Machine-learning estimates, not calculations

Formula & Symmetry & Case & Functional & Result \\
\hline
wurtzite GaN & P63mc & Ga on N's site next to Y on Ga's site & estimated HSE & pair binding energy for neutral pair from neutral constituents (energy released on pairing) 0.1 eV \\
C & Fd-3m & Mn on C's site next to P on C's site & ML-predicted HSE & pair binding energy for neutral pair from neutral constituents (energy released on pairing) 1.5 eV \\
wurtzite AlN & P63mc & B on Al's site next to Cd on Al's site & surrogate HSE & pair binding energy for Fermi energy at the conduction band edge (energy released on pairing) 0.26 eV \\
BN & F-43m & Se on N's site next to Zr on B's site & surrogate HSE & pair binding energy for Se$_\text{N}^{1-}$ + Zr$_\text{B}^{1-}$ ⇌ (Se$_\text{N}$–Zr$_\text{B}$)$^{2-}$ (energy released on pairing) 1.88 eV \\